Estimates, from a fitted model

For each compound: ML-estimated shear modulus [GPa]; ML-estimated heat of formation [eV/atom]
Ta₀.₉₆Nb₀.₀₄C₀.₉₉₄: 221 -0.74
Li₂GeH₆O₆: 20.3 -1.53
CuCoPd: 56 -0.03
Cu₄InPt: 47.7 -0.17
CrYbAg: 26.1 -0.10
Ir0.76Pt0.24: 169 0.03
Mn2AlO2: 68 -2.08
Ni₃Mo₄: 105 -0.07
molybdenum monocarbide: 238 -0.19
Se2Zr3 (P63/mmc): 47.4 -1.25
Sm₂BaAl₂O₇: 99 -3.63
MnGaRu₂: 116 -0.29
niobium dicarbide: 208 -0.34
Zr4AlN3: 110 -1.58
Lu₂Zr₂O₇ (Fd3̄m): 93 -3.80
Ce₀.₉Ho₀.₁AgGe: 39.1 -0.64